Surrogate-model predictions

According to estimated r2SCAN+rVV10, a film of tetragonal RbAlF4(100) on orthorhombic AgCu2PS4(110) has a work of separation of 0.29 J/m².
At the estimated r2SCAN+rVV10 level, a film of hexagonal Co(10-10) on orthorhombic NiSi(001) shows a work of separation of 3.5 J/m².
At the estimated r2SCAN+rVV10 level, a film of cubic V3Ge(100) on orthorhombic YF3(010) (remark: this method failed a lab check: work of separation) shows a work of separation of 0.69 J/m².
According to estimated r2SCAN+rVV10, a film of tetragonal NbGa3(112) on cubic KI(110) (remark: this method failed a lab check: work of separation) has a work of separation of 0.42 J/m².
At the estimated r2SCAN+rVV10 level, a film of cubic YNi2(111) on cubic LaB6(111) shows a work of separation of 2.5 J/m².
According to estimated r2SCAN+rVV10, a film of tetragonal FePt(100) on monoclinic NdCuS2(001) (remark: this method failed a lab check: work of separation) has a work of separation of 2.04 J/m².
According to estimated r2SCAN+rVV10, a film of tetragonal BaSe3(101) on cubic Na2Se(111) has a work of separation of 0.36 J/m².
According to estimated r2SCAN+rVV10, a film of cubic LaP(100) on cubic HfO2(111) has a work of separation of 0.74 J/m².
At the estimated r2SCAN+rVV10 level, a film of hexagonal Mo2GaC(0001) on cubic ScPt3(100) shows a work of separation of 5.12 J/m².
At the estimated r2SCAN+rVV10 level, a film of cubic HfIr3(111) on cubic SrMnO3(111) (remark: this method failed a lab check: work of separation) shows a work of separation of 3.05 J/m².
According to estimated r2SCAN+rVV10, a film of hexagonal MoC(11-20) on hexagonal Co(0001) has a work of separation of 4.14 J/m².
At the estimated r2SCAN+rVV10 level, P63/mmc Os(0001) on P-3m1 MgI2(0001) (remark: this method failed a lab check: work of separation) shows a work of separation of 0.44 J/m².